Estimates, from a fitted model

# ML-estimated fundamental band gap [electron-volts]; ML-estimated enthalpy of formation ΔH_f [eV/atom]; ML-estimated incompressibility [GPa]; ML-estimated thermal conductivity k [W/m·K]
CSNCl2 = 3.40 0.11 10 1.7
Rb4Sn(SiBr4)3 = 2.72 -1.3 12 0.43
Sr3As2(SeO4)4 = 4.52 -1.8 53 1.6
monoclinic Ga6H4MnI (C2/m, No. 12) = 1.97 -0.14 35 4.6
BaLa4Ti4S15 = 1.12 -2.0 68 0.62
Lu0.3Al0.7BiS3 = 1.50 -0.9 44 0.62
CoGa0.06Cr1.94O4 = 2.83 -2.1 210 8
Ag2GeF6 (silver hexafluorogermanate) = 4.59 -2.0 42 1.1